Surrogate-model predictions

Task: estimate the surrogate HSE06 result for the Sn_Al-Y_Al complex in α-Al2O3 (remark: shallow levels aren't counted).
Answer: ε(-2/-3) − E_V 8.1 eV

Task: estimate the ML-estimated HSE06 result for the interstitial W atom in charge state +4 in monoclinic HfO2.
Answer: long-range migration barrier 2.75 eV